These calculated values have been blurred a little, so none is exact

When C on O's site next to interstitial Li in β-Ga2O3 (space group C2/m) is calculated with approximate HSE06 (remark: the host may rearrange around C_O–Li_i(+4)), the binding energy (positive if they attract) (C_O(+3) + Li_i(+1) → C_O–Li_i(+4)) is -1.31 eV.

We ran approximate HSE06 on the O-H pair (O$_\text{N}$–H$_\text{i}$) in aluminium nitride (remark: at or just beyond a band edge in HSE06) and found that its transition level above valence band (0/-2) is 5.46 eV.

We ran approximate HSE06 on the Ga-F pair (Ga$_\text{Si}$–F$_\text{i}$) in zinc-blende SiGe (chemically ordered alloy) (remark: Ga_Si–F_i(0) can rearrange into a lower defect; Ga_Si–F_i can rearrange into a lower defect) and found that its transition level above valence band (0/-2) is 1.26 eV.

When the N-Y pair (N$_\text{O}$–Y$_\text{La}$) in A-lanthanum(III) oxide is calculated with approximate HSE06 (remark: the host may rearrange around N_O–Y_La(+3); the host may rearrange around N_O(+3); N_O(+3) may not be converged), the binding energy (positive if they attract) (N_O(+3) + Y_La(0) → N_O–Y_La(+3)) is 0.4 eV.

We ran approximate HSE06 on the vacancy-vacancy pair (V$_\text{C}$–V$_\text{C}$) in 4H-carborundum and found that its binding energy (positive if they attract) (v_C(-1) + v_C(-1) → v_C–v_C(-2)) is 1.56 eV.

When Au$_\text{i}$ diffusion in polar orthorhombic hafnium dioxide (triply positive) is calculated with approximate r²SCAN, the migration barrier (along [0 0 1]) is 1.94 eV.

When the Hf-Mg pair (Hf$_\text{Al}$–Mg$_\text{Al}$) in rhombohedral perovskite lanthanum aluminum oxide is calculated with approximate HSE06, the transition level above valence band (+1/0) is 0.71 eV.

We ran approximate HSE06 on O on F's site next to interstitial F in CaF2 (space group Fm-3m) (remark: O_F–F_i(+1) has rearranged away from the named sites) and found that its transition level above valence band (+1/0) is 1.92 eV.

When the C-Ge pair (C$_\text{Ga}$–Ge$_\text{Ga}$) in gallium(III) nitride is calculated with approximate HSE06 (remark: at or just beyond a band edge in HSE06), the transition level above valence band (+1/0) is 3.36 eV.

When the Al-Ga pair (Al$_\text{Zr}$–Ga$_\text{Hf}$) in hafnium zirconate (space group Pc) (chemically ordered alloy) is calculated with approximate HSE06, the binding energy (positive if they attract) (Al_Zr(-1) + Ga_Hf(-1) → Al_Zr–Ga_Hf(-2)) is 0.31 eV.

We ran approximate r²SCAN on Ni migration by the vacancy mechanism in CdTe (space group F-43m) (zinc-blende, on Cd's site, paired with a vacancy of Cd, charge -2, unpaired electrons: 2) and found that its migration barrier (in all three dimensions) is 0.82 eV.

When Cl$_\text{i}$ diffusion in rutile germanium oxide (singly negative) is calculated with approximate r²SCAN (remark: In r2SCAN a form with the displaced host atom further from the guest, or the host further rearranged, lies up to 0.3 eV below the lowest compact form), the migration barrier (along [0 0 1]) is 0.46 eV.

We ran approximate HSE06 on the B-Ga pair (B$_\text{Si}$–Ga$_\text{Si}$) in elemental silicon and found that its binding energy (positive if they attract) (B_Si(-1) + Ga_Si(-1) → B_Si–Ga_Si(-2)) is -0.61 eV.

When Ar$_\text{i}$ diffusion in tetragonal strontium titanium oxide (net charge 0) is calculated with approximate r²SCAN, the migration barrier (within the (1 -1 0) plane) is 1 eV.

We ran approximate r²SCAN on the N–vacancy pair moving on the C sublattice in rock-salt tantalum monocarbide and found that its migration barrier (in all three dimensions) is 3.36 eV.

When the Ge-La pair (Ge$_\text{Al}$–La$_\text{Al}$) in sapphire (aluminium oxide) is calculated with approximate HSE06, the binding energy (positive if they attract) (Ge_Al(-1) + La_Al(0) → Ge_Al–La_Al(-1)) is 0.12 eV.

We ran approximate HSE06 on the vacancy-vacancy pair (V$_\text{As}$–V$_\text{In}$) in CuAu-I ordered InGaAs$_2$ (chemically ordered alloy) (remark: v_In can rearrange into a lower defect) and found that its binding energy (positive if they attract) (v_As(+1) + v_In(-1) → v_As–v_In(0)) is 1.31 eV.

When the Hf-vacancy pair (Hf$_\text{Zr}$–V$_\text{Zr}$) in m-zirconium oxide is calculated with approximate HSE06 (remark: the host may rearrange around Hf_Zr–v_Zr(0); the host may rearrange around Hf_Zr–v_Zr(-1); Hf_Zr–v_Zr can rearrange into a lower defect), the transition level above valence band (0/-1) is 1.55 eV.

When Si migration by the interstitial mechanism in WSe2 (space group P63/mmc) (bulk 2H, charge +2) is calculated with approximate r²SCAN, the migration barrier (within the (0 0 1) plane) is 1.2 eV.

We ran approximate HSE06 on Be on Al's site next to Be on Al's site in zinc-blende AlAs (space group F-43m) and found that its transition level above valence band (-1/-2) is 0.48 eV.

We ran approximate HSE06 on the Be-C pair (Be$_\text{B}$–C$_\text{N}$) in h-boron nitride (space group P6$_3$/mmc) and found that its binding energy (positive if they attract) (Fermi level at the valence band's top) is 1.02 eV.

We ran approximate HSE06 on W$_\text{i}$ diffusion in zircon-type ZrSiO$_4$ (net charge +6) and found that its migration barrier (along [0 0 1]) is 1.69 eV.

When the N-N pair (N$_\text{O}$–N$_\text{O}$) in cubic scandium(III) oxide (space group Ia$\bar{3}$) is calculated with approximate HSE06, the binding energy (positive if they attract) (N_O(0) + N_O(+1) → N_O–N_O(+1)) is 3.37 eV.

When the vacancy-vacancy pair (V$_\text{O}$–V$_\text{O}$) in rutile titania is calculated with approximate HSE06 (remark: sensitive to the host's soft mode; v_O–v_O(+4) may not be converged), the transition level above valence band (+4/0) is 3.42 eV.